Approximate values from a learned model for materials that may not exist (not first-principles results):

## Sr3Y4Sc3In6Ag4 (No. 157)
ML-r2SCAN results
imaginary part of the interband dielectric function at 0.5 eV: 46